ML-DFT-HSE06 gives Vac(Si) in tetragonal zinc silicon arsenide (ZnSiAs2) [I-42d] (remark: further charges may be stable) a trap level E_t − E_v (0/+) of 0.39 eV.
ML-r2SCAN with HSE06 band edges gives In(i) in tetragonal indium(III) fluoride (InF3) [P4/nmm] (remark: further charges may be stable) a trap level E_t − E_v (0/+) of 5.76 eV.